Surrogate-model predictions

Compound	Symmetry	Case	Method	Result
ZrO2	P21/c	W migration by the interstitial mechanism, monoclinic, charge +3	ML-estimated r2SCAN	hopping barrier for long-range diffusion 2.74 eV
monoclinic HfO2	-	Fe interstitial in charge state +2	ML-estimated HSE06	migration energy 3.38 eV
wurtzite ZnO	-	-2 state of Mn_Zn bound to a nearest-neighbour Zn vacancy	ML-predicted HSE06	energy barrier for diffusion (excluding formation) 1.14 eV
rutile TiO2	-	interstitial F [+1]	estimated r2SCAN	hopping barrier for long-range diffusion 1.55 eV
zinc-blende ZnSe	-	Ti_i in charge state 0	estimated HSE06	migration barrier 1.08 eV
GaSb	F-43m	Ta on interstitial sites, q = 0, zinc-blende	ML-predicted r2SCAN	hopping barrier for long-range diffusion 1.42 eV
3C-SiC	-	Mg interstitial in charge state 0	ML-predicted HSE06	energy barrier for diffusion (excluding formation) 1.8 eV
Ge	Fd-3m	0 state of Lu_Ge bound to a nearest-neighbour Ge vacancy, diamond-cubic	ML-predicted r2SCAN	migration energy 1.9 eV
zinc-blende ZnTe	-	interstitial Si atom with charge +2	ML-estimated HSE06	kinetic barrier to long-range diffusion 0.87 eV
WS2	P63/mmc	interstitial I atoms in charge state -1, bulk 2H	ML-r2SCAN	diffusion barrier 1.11 eV
zinc-blende GaP	-	0 state of Hf on interstitial sites	estimated r2SCAN	migration energy 1.55 eV
LiTaO3	R3c	B on interstitial sites in the -1 charge state, rhombohedral	surrogate HSE06	migration barrier 1.46 eV
Y2O3	Ia-3	-1 state of N_int, bixbyite	ML-predicted r2SCAN	migration barrier 1.45 eV
Sc2O3	Ia-3	diffusing Ta interstitials in the +5 charge state, bixbyite	ML-estimated r2SCAN	long-range migration barrier 2.35 eV
SiGe	F-43m	interstitial S [+2], ordered zinc-blende	surrogate HSE06	kinetic barrier to long-range diffusion 1.37 eV
ZrSiO4	-	Pd atom at an interstitial site with charge +1, zircon-type	ML-estimated r2SCAN	kinetic barrier to long-range diffusion 0.36 eV
Al2O3	R-3c	sulfur migration by the interstitial mechanism, corundum, charge 0	ML-estimated r2SCAN	hopping barrier for long-range diffusion 1.47 eV
CoSi2	-	He_i, fluorite-type	surrogate r2SCAN	migration barrier 0.28 eV
In2O3	Ia-3	mobile interstitial Ga [+3], bixbyite	surrogate r2SCAN	diffusion barrier 1.02 eV
ZnS	F-43m	Ta atom at an interstitial site with charge +3, zinc-blende	surrogate HSE06	migration energy 1.34 eV
La2O3	P-3m1	Ta in interstitial configuration in the +5 charge state, hexagonal	estimated r2SCAN	migration enthalpy 1.97 eV
zinc-blende InP	-	interstitial Al atoms in charge state +3	ML-r2SCAN	migration barrier 1.43 eV
NiSi2	Fm-3m	S_Si + V_Si complex, fluorite-type	ML-predicted r2SCAN	long-range migration barrier 1.47 eV
TaC	-	substitutional Cr on the Ta sublattice diffusing with a Ta vacancy, rock-salt	estimated r2SCAN	migration barrier 4.73 eV
Rh	Fm-3m	vacancy-assisted Pd on Rh sites (with V_Rh), fcc	estimated r2SCAN	rate-limiting migration barrier 1.82 eV
GaAs	F-43m	diffusing Lu interstitials in charge state +3, zinc-blende	surrogate r2SCAN	kinetic barrier to long-range diffusion 1.66 eV
BAs	F-43m	vacancy-mediated barium diffusion, zinc-blende, on B's site, paired with a vacancy of B, charge -4	ML-HSE06	migration barrier 3.89 eV
GaN	-	interstitial Co carrying total charge +3, wurtzite	estimated HSE06	long-range migration barrier 2.08 eV
Al1 N1	-	vanadium interstitial migration, triply positive	ML-HSE06 hybrid DFT	migration barrier 2 eV